1. La2FeIrSi2 (Pnma): ML-DFT-r2SCAN largest on-site spin moment (sphere-integrated) 2.26 Bohr magnetons
2. orthorhombic copper nickel sulfide (CuNiS2) (Cmc21): ML-DFT-r2SCAN largest on-site spin moment (sphere-integrated) 0.70 Bohr magnetons
3. tetragonal intermetallic In2NiPd9 (P4/mmm): ML-DFT-r2SCAN largest on-site spin moment (sphere-integrated) 1.28 Bohr magnetons
4. TiCu5Al (P4/mmm): ML-DFT-r2SCAN largest on-site spin moment (sphere-integrated) 0.47 Bohr magnetons
5. ThIr2As (P21/c): ML-DFT-r2SCAN largest on-site spin moment (sphere-integrated) 0.20 Bohr magnetons
6. trigonal Co3Te2S4 (P3m1): ML-r2SCAN+rVV10 largest on-site spin moment (sphere-integrated) 1.04 Bohr magnetons
7. BaCoNbO5 (C2/c): ML-r2SCAN+U largest on-site spin moment (sphere-integrated) 2.89 Bohr magnetons
8. tetragonal intermetallic Ti3AgNi2 (P4/mmm): ML-DFT-r2SCAN largest on-site spin moment (sphere-integrated) 0.66 Bohr magnetons